Estimated by a model fitted to DFT

Within estimated r2SCAN+rVV10, the trigonal Li₂ZrF₆(101̄0)/tetragonal HgCdTe₂(100) [zincblende (110)] interface is found to have a work of separation of 0.21 J/m².

the tetragonal CuBSe₂(103)/monoclinic Ta₂O₅(111) interface was studied in estimated r2SCAN+rVV10, where its work of separation equals 0.56 J/m².